Estimates from a network trained on simulations for materials that may not exist

ML-r2SCAN with HSE06 band edges run on Ba2VN3 (Cmce), Pr on Ba's site (remark: further charges may be stable; 4f levels left out) finished: (+1/0) defect level above the top of the valence band = 2.37 eV
an ML model of the study of adsorption in HSE06 (starting from r2SCAN's structures) run on ordered Ga0.5Al0.5As (100) (P-4m2) finished: HSE06 ΔE_ads(H) = 0.64 eV
ML-r2SCAN with HSE06's shift run on non-crystalline Al0.95Sr0.05O0.83N0.43 (remark: a learned potential made the glass; this method failed a lab check) finished: estimated band gap energy by the Tauc method = 4.39 eV
ML-RPBE run on iridium (Ir) (Im-3m), (211)-oriented surface finished: H adsorption energy (RPBE) = -0.34 eV
ML-r2SCAN run on non-crystalline (SiO2)0.46(SrO)0.46(HfO2)0.08 (remark: a learned potential made the glass) finished: energy of formation = -3.18 eV per atom
ML-r2SCAN+rVV10 run on non-crystalline Ge26Sb23Te51 (at.%) (remark: a learned potential made the glass) finished: mass density (ρ) = 5.71 g/cc
ML-r2SCAN run on Ge1 O6 Sr1 Te1 (P312) finished: average LTC at 300 K excluding isotope scattering, from r2SCAN Boltzmann transport calculations = 10.2 W/mK
ML-r2SCAN on a learned potential's paths run on O1 Sn2 V1 (P63/mmc), interstitial O (O_i) diffusion, path: the easiest finished: activation barrier for hopping = 0.74 eV
ML-r2SCAN+rVV10 on a learned potential's paths run on HfSe3 (P21/m), Se migration by the vacancy mechanism, path: the easiest finished: activation barrier for hopping = 1.30 eV
ML-r2SCAN+rVV10 with HSE06 band edges run on CrI3(0001) [R-3]/PbSe(100) [Fm-3m] heterojunction, coincidence cell 2 finished: ΔEv (CrI3 relative to PbSe) = -1.36 eV
ML-r2SCAN+rVV10 run on Pd2 Tl1 Y2 (20-1) (C2/m) finished: E_vac − EF = 3.56 eV
ML-r2SCAN+rVV10 run on Mg3 N2 Ra3 Sb2 (10-10) (P63/mmc) finished: ionization potential (IP) = 3.12 eV
ML-r2SCAN+rVV10 run on Al2 In2 Na2 Se2 Te5 (1-10) (P-1) finished: γ_surf = 0.35 J m⁻²
ML-r2SCAN run on K2Ba8NaAl13Te2O30 (P21), (100) surface finished: γ_surf = 0.88 J m⁻²
ML-r2SCAN+rVV10 run on Br10 Ca3 Cl4 K3 Li5 (C2/m) finished: me* = 0.49 m_0
ML-r2SCAN run on magnesium gallate (MgGa2O4) (Pnma) finished: shear modulus of elasticity = 92 GPa
ML-r2SCAN with HSE06 band edges run on iridium disulfide (IrS2) (Pnma), F incorporated on the S sublattice (F_S) (remark: further charges may be stable) finished: (0/−1) defect level above the top of the valence band = 0.97 eV
ML-r2SCAN run on SmCrGe (P4/nmm) finished: formation energy per atom = -0.63 eV per atom
ML-r2SCAN+rVV10 run on Bi (R-3m), dilute Ge solute finished: solution energy relative to the elemental solute = 0.67 eV
ML-r2SCAN run on Fe4 Ga1 Mn3 Ru2 Ti12 (P4/mmm), neutral vacant Mn site (Va_Mn), Mn-rich finished: formation enthalpy = 1.60 eV
ML-r2SCAN run on Sc3Ag2Zn2 (F222) finished: formation energy per atom = -0.26 eV per atom
ML-RPBE run on Al1 La1 O6 W1 (0001) (P312) finished: H adsorption energy (RPBE) = 0.49 eV
ML-r2SCAN+rVV10 run on Ti5Te4(110) [I4/m] on top of InGaAs2(100) [P-4m2] [zincblende (110)] (remark: this method failed a lab check) finished: work of separation per unit area = 0.56 J m⁻²
ML-r2SCAN with hybrid band edges run on amorphous Al2Hf2O7/1L-MoTe2 (remark: a learned potential made the glass; this method failed a lab check) finished: ΔEc (Al2Hf2O7 relative to MoTe2) = 1.77 eV